{"compound": "amorphous Al79Ag11P7Sr3 oxide", "method": "ML-r2SCAN+rVV10", "remark": "a learned potential made the glass", "formation energy [eV/atom]": -3.0}
{"compound": "amorphous Sb41Ga59", "method": "ML-r2SCAN+rVV10", "remark": "a learned potential made the glass", "formation energy [eV/atom]": 0.1}
{"compound": "melt-quenched amorphous S-Se-Ge (28 at.% Se and 6 at.% Ge, balance S)", "method": "ML-r2SCAN+rVV10", "remark": "a learned potential made the glass", "formation energy [eV/atom]": 0.0}
{"compound": "amorphous Co34Ag55B11", "method": "ML-DFT (r2SCAN)", "remark": "a learned potential made the glass", "formation energy [eV/atom]": 0.3}